Estimates, from a fitted model

For each compound: ML-estimated Debye θ [K]; ML-estimated formation enthalpy [eV per atom]; ML-estimated melting temperature T_m [K]; ML-estimated room-temperature thermal conductivity [W/(m K)]
CeAl4P2Ru 389 -0.81 1692 6.2
Mo2Sb3 296 -0.12 1477 5.4
HfZrNbCoP 365 -0.83 2047 10
Ba3Cr6Si2Ge8 300 -0.33 1310 2.0
TmAlGe 334 -0.66 1640 22
SrMo6Se8 229 -0.78 1531 1.4
Sr5Sc6Sn9 250 -0.74 1523 2.1
Ho4Pd7P6 281 -1.10 1765 16
Rb0.08K0.92BO2 335 -2.54 1178 2.0
TiAl7Au3 316 -0.43 1311 17
YFe3Ge2 395 -0.42 1564 5.4
ZrTePd2 194 -0.84 1607 9
MnAlPt2 267 -0.78 1734 40
LaGa2Pt3 [#191] 294 -0.91 1840 30
Ti3Al0.55Ga0.45 465 -0.30 1747 7.3
DyNi5.3Ga6.7 363 -0.50 1362 26
CdEu2Te4 148 -1.28 1233 0.8
LaRh2Ge2 314 -0.92 1880 18
SeAlCu2 257 -0.35 1103 31
LaSiTa3 237 -0.35 2049 8
LaTlCu 195 -0.36 1113 6.9
TaGa2 328 -0.21 1503 14
ZnSiSb2 280 -0.06 944 13
Mo5Ge2C 455 -0.16 2060 13